Estimates, from a fitted model

Columns: ML-estimated lattice constant c [Angstrom]; ML-estimated highest phonon frequency [cm⁻¹]
trigonal YbEuMg4Sb4 (P-3m1, #164) 8.70 256
hexagonal NiTlGd (P-62m, #189) 4.216 188
LaFe3 (R-3m) 17.68 272
Tm2GeRu2 (P4/mbm) 4.801 287
rhombohedral YNaSe2 (R-3m, #166) 20.96 201
Ti2Al0.6Ga0.4C0.44N0.44 (P63/mmc) 17.00 660
tetragonal Ho2Ba2SiO7 (P-42_1m, #113) 6.07 878
rhombohedral Co2.7V0.3In2Se2 (R-3m, #166) 14.09 329